Learned estimates of DFT results for real and hypothetical materials:

Calculations on a (100)-oriented C11H22INO2 surface in P2_1, No. 4 with ML-DFT (r2SCAN) yield a valence band maximum below the vacuum level of 5.23 eV.

With ML-r²SCAN+U, we obtain for a (101)-oriented GeTiO4 surface in P2_12_12, No. 18 a valence band maximum below the vacuum level of 7.96 eV.

With ML-r²SCAN+rVV10, we obtain for the (101) surface of Na2Te in P212121 a valence band maximum below the vacuum level of 4.05 eV.

Calculations on a (011)-oriented double perovskite Ca2FeSbO6 surface with ML-r²SCAN+U yield a valence band maximum below the vacuum level of 4.93 eV.